Estimated by a model fitted to DFT

With ML-predicted r²SCAN+rVV10, we obtain for Y3TaO7 (010) (C2221) deposited on praseodymium aluminate (01-12) (R-3c) an ideal work of separation of 2.02 J m⁻². Calculations on barium hexafluorosilicate (10-10) (R-3m) deposited on barium trisulfide (001) (P-421m) with ML-predicted r²SCAN+rVV10 yield an ideal work of separation of 0.43 J m⁻². With ML-predicted r²SCAN+rVV10, we obtain for Pd3Sn (100) (Pm-3m) deposited on magnesium (0001) (P63/mmc) an ideal work of separation of 3.44 J m⁻². Calculations on Sr(111) on GeO2(0001) (quartz structure) with ML-predicted r²SCAN+rVV10 (remark: this method failed a lab check: a work of adhesion's change between two substrates) yield an ideal work of separation of 1.4 J m⁻². Calculations on I4/mmm NbPd3(112) on Pnma PtSi(011) with ML-predicted r²SCAN+rVV10 yield an ideal work of separation of 3.16 J m⁻². Calculations on potassium (110)/N-terminated Ti3AlN (001) with ML-predicted r²SCAN+rVV10 (remark: this method has passed no lab check, and failed one on pairs that react) yield an ideal work of separation of 0.67 J m⁻². With ML-predicted r²SCAN+rVV10, we obtain for I4/mmm In(001) on R-3m LaCuO2(01-12) (remark: this method failed a lab check: work of separation) an ideal work of separation of 0.71 J m⁻². With ML-predicted r²SCAN+rVV10, we obtain for NbIr3 (111) (Pm-3m) deposited on B13C2 (01-15) (R-3m) an ideal work of separation of 4.44 J m⁻². Calculations on strontium tungstate (001) (I41/a) deposited on Ga2AsP (001) (P-4m2) [zincblende (100)] with ML-predicted r²SCAN+rVV10 yield an ideal work of separation of 0.95 J m⁻². With ML-predicted r²SCAN+rVV10, we obtain for ZrMo2 (111) (Fd-3m) deposited on NbAu2 (10-10) (P6/mmm) an ideal work of separation of 5.47 J m⁻². With ML-predicted r²SCAN+rVV10, we obtain for bismuth triiodide (01-12) (R-3) deposited on lithium phosphide (10-10) (P63/mmc) an ideal work of separation of 0.78 J m⁻². With ML-predicted r²SCAN+rVV10, we obtain for Ag2SiS3 (001) (P21/c) deposited on Ba2ZnAs2 (010) (Ibam) an ideal work of separation of 0.9 J m⁻². Calculations on Im-3 CoSb3(110) on F-43m ThNiSn(110) with ML-predicted r²SCAN+rVV10 yield an ideal work of separation of 2.29 J m⁻². With ML-predicted r²SCAN+rVV10, we obtain for yttrium tetraboride (100) (P4/mbm) deposited on NaHoS2 (0001) (R-3m) (remark: this method failed a lab check: work of separation) an ideal work of separation of 1.79 J m⁻². Calculations on YPt3 (100) (Pm-3m) deposited on Ba2ZnO3 (001) (C2/c) with ML-predicted r²SCAN+rVV10 (remark: this method failed a lab check: work of separation) yield an ideal work of separation of 1.36 J m⁻². Calculations on molybdenum (110) (Im-3m) deposited on trititanium aluminide (10-10) (P63/mmc) with ML-predicted r²SCAN+rVV10 yield an ideal work of separation of 4.56 J m⁻².